Task: estimate the ML-r2SCAN+rVV10 shifted to the HSE06 gap result for Rb2PtF4 [P4/mmm].
Answer: photovoltaic efficiency limit of a 0.5 μm film from direct optical transitions 0 %

Q: What does ML-r2SCAN+rVV10 shifted to the HSE06 gap give for TiTl2S3 [C2/c]?
A: The photovoltaic efficiency limit of a 0.5 μm film from direct optical transitions is 17 %.

Task: estimate the ML-r2SCAN+rVV10 shifted to the HSE06 gap result for AgSc2FrS4 [Cmcm].
Answer: photovoltaic efficiency limit of a 0.5 μm film from direct optical transitions 13 %

Q: What does ML-r2SCAN shifted to the HSE06 gap give for La5Si2GaO13 [Pm]?
A: The photovoltaic efficiency limit of a 0.5 μm film from direct optical transitions is 0 %.

Q: What does ML-r2SCAN+rVV10 shifted to the HSE06 gap give for AsO2 [Pc]?
A: The photovoltaic efficiency limit of a 0.5 μm film from direct optical transitions is 0 %.

Q: What does ML-r2SCAN+rVV10 shifted to the HSE06 gap give for Ag4Zr3Rb8Te12 [Imma]?
A: The photovoltaic efficiency limit of a 0.5 μm film from direct optical transitions is 17 %.

Q: What does ML-r2SCAN+rVV10 shifted to the HSE06 gap give for Y(HF4)2 [P63/m]?
A: The photovoltaic efficiency limit of a 0.5 μm film from direct optical transitions is 4 %.

Task: estimate the ML-r2SCAN shifted to the HSE06 gap result for Na2CaSnF8 [I-4].
Answer: photovoltaic efficiency limit of a 0.5 μm film from direct optical transitions 0 %

Task: estimate the ML-r2SCAN+rVV10 shifted to the HSE06 gap result for MgPdS3 [C2/m].
Answer: photovoltaic efficiency limit of a 0.5 μm film from direct optical transitions 23 %

Q: What does ML-r2SCAN shifted to the HSE06 gap+SOC give for BiBr2Cl [C2/m]?
A: The photovoltaic efficiency limit of a 0.5 μm film from direct optical transitions is 6 %.

Q: What does ML-r2SCAN shifted to the HSE06 gap give for AgPbF6 [P21/c]?
A: The photovoltaic efficiency limit of a 0.5 μm film from direct optical transitions is 6 %.

Q: What does ML-r2SCAN+U shifted to the HSE06 gap give for MnMgF6 [P-1]?
A: The photovoltaic efficiency limit of a 0.5 μm film from direct optical transitions is 0 %.

Task: estimate the ML-r2SCAN shifted to the HSE06 gap result for Sr16GdHo7Ta7NbO48 [I4/m].
Answer: photovoltaic efficiency limit of a 0.5 μm film from direct optical transitions 0 %

Q: What does ML-r2SCAN+rVV10 shifted to the HSE06 gap give for Si14H13BrN2AgS [P-1]?
A: The photovoltaic efficiency limit of a 0.5 μm film from direct optical transitions is 12 %.

Task: estimate the ML-r2SCAN+rVV10 shifted to the HSE06 gap result for Li6NaRb2K3Te6 [Cm].
Answer: photovoltaic efficiency limit of a 0.5 μm film from direct optical transitions 2 %

Task: estimate the ML-r2SCAN shifted to the HSE06 gap result for Ag2FrPO4 [I-42m].
Answer: photovoltaic efficiency limit of a 0.5 μm film from direct optical transitions 1 %

Q: What does ML-r2SCAN shifted to the HSE06 gap give for SrMgCuV2O8 [P-1]?
A: The photovoltaic efficiency limit of a 0.5 μm film from direct optical transitions is 0 %.

Q: What does ML-r2SCAN+rVV10 shifted to the HSE06 gap give for LuCeH2Br4 [P-6m2]?
A: The photovoltaic efficiency limit of a 0.5 μm film from direct optical transitions is 0 %.

Q: What does ML-r2SCAN shifted to the HSE06 gap give for CaAgMgF6 [P42nm]?
A: The photovoltaic efficiency limit of a 0.5 μm film from direct optical transitions is 6 %.

Task: estimate the ML-r2SCAN+U shifted to the HSE06 gap result for GaFeCsF6 [P21].
Answer: photovoltaic efficiency limit of a 0.5 μm film from direct optical transitions 0 %

Q: What does ML-r2SCAN shifted to the HSE06 gap give for Tl2Te3O7 [R-3m]?
A: The photovoltaic efficiency limit of a 0.5 μm film from direct optical transitions is 1 %.

Q: What does ML-r2SCAN shifted to the HSE06 gap give for VAg2CsO4 [I-42m]?
A: The photovoltaic efficiency limit of a 0.5 μm film from direct optical transitions is 1 %.

Task: estimate the ML-r2SCAN shifted to the HSE06 gap result for Ag2PdF4 [I4/mmm].
Answer: photovoltaic efficiency limit of a 0.5 μm film from direct optical transitions 1 %

Task: estimate the ML-r2SCAN shifted to the HSE06 gap result for TaScO4 [I41/a].
Answer: photovoltaic efficiency limit of a 0.5 μm film from direct optical transitions 0 %

Q: What does ML-r2SCAN+rVV10 shifted to the HSE06 gap give for NbTlNa2Se4 [Fmm2]?
A: The photovoltaic efficiency limit of a 0.5 μm film from direct optical transitions is 15 %.

Q: What does ML-r2SCAN shifted to the HSE06 gap give for Au3KGeS4 [Pbca]?
A: The photovoltaic efficiency limit of a 0.5 μm film from direct optical transitions is 7 %.

Q: What does ML-r2SCAN+rVV10 shifted to the HSE06 gap give for C9H8Sb2O6 [P-1]?
A: The photovoltaic efficiency limit of a 0.5 μm film from direct optical transitions is 0 %.

Q: What does ML-r2SCAN shifted to the HSE06 gap give for BaGa2As2 [P2/m]?
A: The photovoltaic efficiency limit of a 0.5 μm film from direct optical transitions is 19 %.

Task: estimate the ML-r2SCAN shifted to the HSE06 gap result for VGaOSe3 [P1].
Answer: photovoltaic efficiency limit of a 0.5 μm film from direct optical transitions 23 %

Q: What does ML-r2SCAN+rVV10 shifted to the HSE06 gap give for HfPdO3 [C2/m]?
A: The photovoltaic efficiency limit of a 0.5 μm film from direct optical transitions is 4 %.

Task: estimate the ML-r2SCAN+rVV10 shifted to the HSE06 gap result for Cu2FrCl3 [Cmcm].
Answer: photovoltaic efficiency limit of a 0.5 μm film from direct optical transitions 1 %

Q: What does ML-r2SCAN+rVV10 shifted to the HSE06 gap give for ZrPbCl6 [P-31c]?
A: The photovoltaic efficiency limit of a 0.5 μm film from direct optical transitions is 0 %.